Estimates, from a fitted model

For each compound: ML-estimated thermal conductivity [W/(m K)]; ML-estimated Debye temperature θ_D [K]
copper silver selenide (Cu0.8Ag0.2Se): 8.1 203
RbCd3B6F25: 1.43 249
Ba2LaI5Cl2: 0.482 147
bismuth aluminum sulfide (Bi3Al5S12): 1.28 256
rubidium strontium fluoride (RbSrF3): 2.37 295
magnesium hafnate (MgHfO3): 7.2 529
RhSF: 9.4 306
nickel zinc titanium oxide (Ni0.225Zn0.025TiO2): 2.46 622
KZn2Br5: 0.68 142
MgSr2BrF5: 1.68 341
SbMoS: 7.7 305
Dy10.87IrCd2.13: 2.15 184
Ti0.8B0.2O2: 3.39 601
cadmium silver sulfide (Cd2Ag2S3): 0.75 187
Ba21Cd4Bi18: 0.64 139
Rh2SO6: 7.8 407
CsPSe2: 0.87 128
In0.66Ga0.34N: 31.3 449
MgBi3: 11.5 107
rubidium scandium silver iodide (RbSc2AgI8): 0.497 117
Sc0.36Yb1.64C2O7: 3.23 430
KSiBiTe4: 0.487 139
YInSi2Bi2O10: 1.41 391
rubidium gallium oxide (RbGaO2) (Pna2_1): 3.87 336
rubidium barium chloride (RbBa2Cl5): 0.93 197
Cd3Hg2SeO4: 1.58 192
MgAsS3 (R-3): 2.41 278
Zn2Si2As3P: 9.6 368
ScAgMg: 23.2 283
manganese cadmium telluride (Mn0.4Cd0.6Te): 1.47 157
Sc3Al5O12: 10.8 824
aluminum gallium arsenide (Al0.29Ga0.71As): 13.1 350